Estimates, from a fitted model

# ML-estimated formation enthalpy [eV/atom]; ML-estimated room-temperature thermal conductivity [W/(m K)]; ML-estimated volume per atom [Å³]; ML-estimated bulk modulus K [GPa]
MoBr$_{5}$, -0.57, 1.2, 30, 11.2
ZrN$_{0.504}$Li$_{0.056}$, -1.35, 16, 15.9, 157
NiCr$_{2}$, 0.03, 10, 11.7, 200
Mo$_{3}$Nd (Pm$\bar{3}$n), 0.12, 22, 18.5, 158
W$_{2}$NbTa$_{11}$Zr, -0.04, 20, 18.3, 203
CuP$_{0.75}$As$_{0.25}$O$_{5.5}$H$_{4}$, -1.39, 2.4, 9.3, 44.0
Ni$_{3}$H$_{2}$C$_{2}$O$_{8}$, -1.36, 4.1, 9.0, 87
Li$_{6}$Hf$_{2}$S$_{3}$H$_{6}$O$_{19}$, -2.11, 1.3, 10.2, 46.5